1. Fe4Cu4Pd9Pt21 (Pma2, orthorhombic): ML-DFT (r2SCAN) real part of the relative permittivity at 633 nm -16.3
2. Ti5Re4 (P-3m1, trigonal): ML-DFT (r2SCAN) real part of the relative permittivity at 633 nm 8.8
3. W2AlSi3 (P3112): ML-r2SCAN+rVV10 real part of the relative permittivity at 633 nm 18.0
4. Mg5Rh6Zn (Immm): ML-DFT (r2SCAN) real part of the relative permittivity at 633 nm -4.6
5. Zr6Zn16Mg7 (Fm-3m, cubic): ML-DFT (r2SCAN) real part of the relative permittivity at 633 nm -3.7
6. Ta2Al13Ni9Ag2 (P21): ML-DFT (r2SCAN) real part of the relative permittivity at 633 nm 1.4
7. Li2AgCa2 (I41/amd, tetragonal): ML-DFT (r2SCAN) real part of the relative permittivity at 633 nm -12.4
8. TiCu3Si3 (P-31m, trigonal): ML-DFT (r2SCAN) real part of the relative permittivity at 633 nm 2.8